Estimated by a model fitted to DFT

Formula & Theory & Remark & W_sep [J/m2] \\
\hline
cubic NbC (100) on rhombohedral Ni3Se2 (10-11) & ML-estimated r2SCAN+rVV10 & - & 1.18 \\
tetragonal FePt (001) on tetragonal TaP (001) & ML-estimated r2SCAN+rVV10 & - & 4.7 \\
cubic YZn (100) on cubic Lu2Ti2O7 (100) & ML-estimated r2SCAN+rVV10 & this method failed a lab check: work of separation & 2.08 \\
pyrite-type PdAs2 (111) on rhombohedral Bi2Te2S (0001) & ML-estimated r2SCAN+rVV10 & this method failed a lab check: work of separation & 0.78 \\
P63/m Si3N4(10-10) on Fd-3m C(111) & ML-estimated r2SCAN+rVV10 & - & 3.18 \\
Pa-3 RuS2(100) on Ibam SiSe2(110) & ML-estimated r2SCAN+rVV10 & - & 0.69 \\
hexagonal Hf (0001) on tetragonal TiAl3 (001) & ML-estimated r2SCAN+rVV10 & - & 4.12 \\
orthorhombic V6Si5 (011) on hexagonal CrSb (0001) & ML-estimated r2SCAN+rVV10 & - & 2.75 \\
cubic V3Sb (111) on cubic Li2S (111) & ML-estimated r2SCAN+rVV10 & this method failed a lab check: work of separation & 1.63 \\
Pnma NiSi(011) on I41md TaP(103) & ML-estimated r2SCAN+rVV10 & - & 2.25 \\
Fd-3m ScNi2(110) on Pm-3n Mo3Ge(100) & ML-estimated r2SCAN+rVV10 & - & 4.38 \\
anti-ThCr2Si2-type La2BiO2 (103) on tetragonal FePt (101) & ML-estimated r2SCAN+rVV10 & - & 1.61 \\
NaCl-type InTe (100) on tetragonal CdSnAs2 (110) & ML-estimated r2SCAN+rVV10 & this method failed a lab check: work of separation & 0.62 \\
CrB-type TaB (111) on orthorhombic YF3 (010) & ML-estimated r2SCAN+rVV10 & this method failed a lab check: work of separation & 0.77 \\
Cmcm ZrSi2(010) on R-3c LaCuO3(11-20) & ML-estimated r2SCAN+rVV10 & - & 4.7 \\
MgCu2-type YNi2 (110) on tetragonal Nb3Si (100) & ML-estimated r2SCAN+rVV10 & - & 4.08 \\
P42/mnm MgSb2O6(001) on P-3m1 BaMg2Sb2(10-11) & ML-estimated r2SCAN+rVV10 & - & 1.92 \\
cubic SrPd2 (110) on orthorhombic Pd2B (101) & ML-estimated r2SCAN+rVV10 & - & 2.88 \\
monoclinic InTaO4 (110) on antifluorite K2Te (111) & ML-estimated r2SCAN+rVV10 & - & 0.7 \\
tetragonal Sn (110) on rhombohedral CdCN2 (01-12) & ML-estimated r2SCAN+rVV10 & this method failed a lab check: work of separation & 0.47 \\
Fm-3m TaC(100) on Pnma CaH2(100) & ML-estimated r2SCAN+rVV10 & this method failed a lab check: work of separation & 1.71 \\
hexagonal LiPd (0001) on cubic CoCr2O4 (100) & ML-estimated r2SCAN+rVV10 & this method failed a lab check: work of separation & 3.13 \\
Mg(0001) on NbN(001) (rock salt structure) & ML-estimated r2SCAN+rVV10 & this method has passed no lab check, and failed one on pairs that react & 1.44 \\
cubic ScB12 (111) on orthorhombic Ag3Sn (100) & ML-estimated r2SCAN+rVV10 & - & 2.13 \\